Properties predicted by machine learning for known or invented materials.

| Crystal | Symmetry | Functional | Mean interband ε2 from 800 to 2500 nm |
|---|---|---|---|
| Y2AuRh | Amm2 | ML-r²SCAN | 32.8 |
| In15IrSb16 | I-4m2, #119 | ML-r2SCAN+rVV10 | 9.2 |
| Pd3LaSi | P4mm, #99 | ML-r²SCAN | 33.3 |
| NiGa24ZrDy8 | Im-3m, #229 | ML-r²SCAN | 54.7 |
| ScHf3Rh2 | Pmc21 | ML-r²SCAN | 30.1 |
| Y3Ag2Sn4 | C2/m | ML-r²SCAN | 27.0 |
| Ag4Zn4V6Al3 | Pnma, #62 | ML-r²SCAN | 40.4 |
| Bi2GaGd | P6/mmm, #191 | ML-r2SCAN+rVV10 | 38.0 |
| AgPt2Cd | P4/mmm, #123 | ML-r²SCAN | 19.0 |
| ZnSb2 | I4122, #98 | ML-r2SCAN+rVV10 | 9.1 |
| Ag5Ga2Zn6Nb7 | Cmmm, #65 | ML-r²SCAN | 44.4 |
| Co12As5 | R32 | ML-r²SCAN | 45.9 |
| ZnNi3LaC | P6/mmm, #191 | ML-r²SCAN | 30.6 |
| PbScS3 | P21/m, #11 | ML-r²SCAN | 2.7 |
| LaSrSi2 | Cmcm, #63 | ML-r²SCAN | 19.2 |
| Bi2RhMg6 | P-62m, #189 | ML-r²SCAN | 19.2 |